Output of a DFT surrogate (not simulated directly):

compound  symmetry  theory  predicted band gap Eg [eV]
FeV2Se2S4  P3m1  ML-HSE06  0.0
Al1 Cs4 Ga1 Sb4  Pnma  ML-DD-r²SCANH with spin-orbit coupling  1.9
AgMgGaTe3  Cm  ML-HSE06  1.1
Cl3 Fe2 O24 P6 Sb1  P1  ML-HSE06  1.2
Ac1 In1 O6 Se1  I4mm  ML-HSE06  3.2
Co10 Cu1 Li1 O6  Pmmn  ML-DD-r²SCANH with spin-orbit coupling  0.9
Bi1 La6 Se3 Sn2  C2/m  ML-HSE06  0.0
Ag1 Cu7 Rh8 Sr8 Te24  Pnnm  ML-HSE06  0.4
F6 Mg1 Mo1  C2/m  ML-HSE06  2.2
GdYGeI2  P42/m  ML-HSE06  0.4
CsK2AlF6  P21/c  ML-HSE06  8.8
Cd1 F12 Hg1 Mg2 Sr2  C2221  ML-HSE06  5.4